Estimates for ideal, clean interfaces

{"compound": "K2PdCl4(100) covered by ZrTe(10-11)", "method": "ML-predicted r2SCAN+rVV10", "remark": "this method failed a lab check: work of separation", "ideal work of separation (W_sep) [J m-2]": 1.12}
{"compound": "Ca3PN(100) covered by Nb4N5(001)", "method": "ML-predicted r2SCAN+rVV10", "remark": "this method failed a lab check: work of separation", "ideal work of separation (W_sep) [J m-2]": 1.96}